Q: What does ML-r2SCAN give for monoclinic CaYB2Ru4C2 (#11)?
A: The Drude plasma energy ħΩ_p is 2.96 eV.

Q: What does ML-r2SCAN give for Ba10Zr15Ga3Sb3As12 (P-62m)?
A: The Drude plasma energy ħΩ_p is 1.82 eV.

Task: estimate the ML-r2SCAN result for monoclinic Zn3Fe3Ag2Pt4Rh5 (#6).
Answer: Drude plasma energy ħΩ_p 3.84 eV

Task: estimate the ML-r2SCAN, from the Fermi surface result for rhombohedral BaMoC2 (#166).
Answer: average Drude plasma frequency 3.82 eV

Q: What does ML-r2SCAN give for rhombohedral Fe3Cu (#166)?
A: The Drude plasma energy ħΩ_p is 6.60 eV.

Q: What does ML-r2SCAN give for cubic BaSrIr (#216)?
A: The Drude plasma energy ħΩ_p is 3.31 eV.

Task: estimate the ML-r2SCAN result for hexagonal Sr2Mg12Pt7 (#174).
Answer: Drude plasma energy ħΩ_p 3.78 eV

Task: estimate the ML-r2SCAN result for orthorhombic Ba2Sr3Zn2 (#65).
Answer: Drude plasma energy ħΩ_p 2.48 eV

Task: estimate the ML-r2SCAN result for tetragonal Sr2TiRuO6 (#123).
Answer: Drude plasma energy ħΩ_p 2.50 eV

Task: estimate the ML-r2SCAN result for DyCoIn5 (P4/mmm).
Answer: Drude plasma energy ħΩ_p 4.33 eV

Task: estimate the ML-r2SCAN result for K3CuSn18Pt17 (Cmmm).
Answer: Drude plasma energy ħΩ_p 3.44 eV

Task: estimate the ML-r2SCAN result for trigonal Sc4NiOs6Au (#162).
Answer: Drude plasma energy ħΩ_p 3.07 eV

Task: estimate the ML-r2SCAN result for trigonal Zr24Nb2Au3C6 (#162).
Answer: r2SCAN plasma frequency 1.98 eV

Q: What does ML-r2SCAN+rVV10 give for orthorhombic SnIrO4 (#51)?
A: The Drude plasma energy ħΩ_p is 1.63 eV.

Q: What does ML-r2SCAN+rVV10 give for monoclinic Ba2CuAuN (#11)?
A: The Drude plasma energy ħΩ_p is 2.49 eV.

Q: What does ML-r2SCAN give for hexagonal La2Ag6Zn3 (#189)?
A: The Drude plasma energy ħΩ_p is 3.91 eV.